Estimates for ideal, clean interfaces

compound & theory & remark & work of separation [J/m²] \\
\hline
bcc Nb(110)/tetragonal BaSrTi$_2$O$_6$(110) [perovskite (100)] & surrogate r2SCAN+rVV10 & this method failed a lab check: work of separation & 3.04 \\
Pnma PdGe(101) on Pm-3m YbIn(111) & surrogate r2SCAN+rVV10 & - & 2.31 \\
Pb(111)/olivine-type BeAl$_2$O$_4$(100) & surrogate r2SCAN+rVV10 & this method failed a lab check: a work of adhesion's change between two substrates & 0.84 \\
413 MAX phase AlTi$_4$N$_3$(0001)/monoclinic TaON(100) & surrogate r2SCAN+rVV10 & this method failed a lab check: work of separation & 3.79 \\
cubic Laves phase HfMo$_2$(110)/trigonal Sb$_2$Te(0001) & surrogate r2SCAN+rVV10 & - & 2.64 \\
tetragonal AgGaS$_2$(101)/cubic AlSb(110) & surrogate r2SCAN+rVV10 & - & 0.89 \\
hexagonal TaSi$_2$(10-10)/orthorhombic AuSn$_4$(010) & surrogate r2SCAN+rVV10 & - & 2.04 \\
Fd-3m ZrW2(111) on R-3m TlBiTe2(0001) & surrogate r2SCAN+rVV10 & this method failed a lab check: work of separation & 2.13 \\
L12 CuAu$_3$(111)/trigonal BaZnO$_2$(0001) & surrogate r2SCAN+rVV10 & this method failed a lab check: work of separation & 0.93 \\
C40 TaGe$_2$(10-10)/cubic VH$_2$(111) & surrogate r2SCAN+rVV10 & - & 2.26 \\
Cmcm CaAg(001) on P21/c Ca3WO6(010) & surrogate r2SCAN+rVV10 & this method failed a lab check: work of separation & 1.6 \\
Pb(111)/orthorhombic perovskite-type LaGaO$_3$(120) & surrogate r2SCAN+rVV10 & this method failed a lab check: a work of adhesion's change between two substrates & 0.65 \\
cubic Laves phase PrPt$_2$(100)/orthorhombic CaZrO$_3$(100) & surrogate r2SCAN+rVV10 & this method failed a lab check: work of separation & 1.92 \\
Sr(001)/Ta-terminated TaN(0001) (tungsten carbide type) & surrogate r2SCAN+rVV10 & this method has passed no lab check, and failed one on pairs that react & 2.14 \\
monoclinic TaAs$_2$(20-1)/tetragonal AlGaAs$_2$(100) [zincblende (110)] & surrogate r2SCAN+rVV10 & this method failed a lab check: work of separation & 1.06 \\
hexagonal Ti$_2$GaC(0001)/rhombohedral MoS$_2$(0001) & surrogate r2SCAN+rVV10 & this method failed a lab check: work of separation & 3.35 \\
Hf(0001)/TiAl-terminated antiperovskite-type Ti$_3$AlC(001) & surrogate r2SCAN+rVV10 & this method has passed no lab check, and failed one on pairs that react & 3.46 \\
B2 TiTc(111)/tetragonal MoO$_2$(101) & surrogate r2SCAN+rVV10 & - & 4.08 \\
α-Ta(100)/CaFe2O4-type SrIn$_2$O$_4$(100) & surrogate r2SCAN+rVV10 & this method failed a lab check: work of separation & 3.64 \\
orthorhombic SrV$_2$O$_6$(001)/cubic AlSb(110) & surrogate r2SCAN+rVV10 & - & 0.56 \\
hexagonal WN(10-12)/orthorhombic HfSi(001) & surrogate r2SCAN+rVV10 & - & 3.85 \\
P63/mmc NiSb(10-10) on I4/mmm Gd2BiO2(001) & surrogate r2SCAN+rVV10 & - & 2.19 \\
orthorhombic Cr$_3$C$_2$(001)/monoclinic Co$_2$Al$_9$(001) & surrogate r2SCAN+rVV10 & - & 3.94 \\
A15 Nb$_3$Au(110)/tetragonal FeNi(100) & surrogate r2SCAN+rVV10 & - & 4.94 \\